Surrogate-model predictions for possibly hypothetical materials (not first-principles results).

| Crystal | Space group | Case | Method | Activation energy for migration [eV] |
|---|---|---|---|---|
| cubic O12Sc5Tl3 | Ia-3d | Tl hopping between interstitial positions, ion charge: 3, path: the easiest | ML-HSE06 on a learned potential's paths | 0.6 |
| SmY2Ta3O12 | C2/c | O migration by the vacancy mechanism, charge: -2, path: the easiest | ML-r²SCAN on a learned potential's paths | 0.7 |
| Rb15Cu7Ge3As10 | C2221 | Cu migration by the vacancy mechanism, charge: 1, path: the easiest | ML-HSE06 on a learned potential's paths | 1.1 |
| orthorhombic La2O4Sr | Imma | Sr hopping between interstitial positions, ion charge: 2, path: the easiest | ML-r²SCAN on a learned potential's paths | 0.6 |
| K2Ho2B2TeO10 | P-1 | K migration by the vacancy mechanism, charge: 1, path: the easiest | ML-r²SCAN on a learned potential's paths | 0.7 |
| cubic Cu3Os | Pm-3m | Cu vacancy migration, path: the easiest | ML-r²SCAN on a learned potential's paths | 0.9 |
| MgGa9N | I4cm | Mg migration by the vacancy mechanism, charge: 2, path: the easiest | ML-HSE06 on a learned potential's paths | 1.3 |
| ZnSb2O4 | R-3m | O migration by the vacancy mechanism, charge: -2, path: the easiest | ML-r²SCAN+rVV10 on a learned potential's paths | 0.7 |